Estimates for ideal, clean interfaces

cubic VN(100)/cubic ScPd3(100) junction by ML-estimated r2SCAN+rVV10 → separation work 2.65 J/m^2
cubic SrSe(100)/orthorhombic RuAs2(101) junction by ML-estimated r2SCAN+rVV10 → separation work 0.78 J/m^2
cubic Mo3Ga(110)/cubic Ca3SnO(110) junction by ML-estimated r2SCAN+rVV10 (remark: this method failed a lab check: work of separation) → separation work 2.3 J/m^2
cubic TaN(100)/trigonal CaMg2N2(0001) junction by ML-estimated r2SCAN+rVV10 (remark: this method failed a lab check: work of separation) → separation work 1.59 J/m^2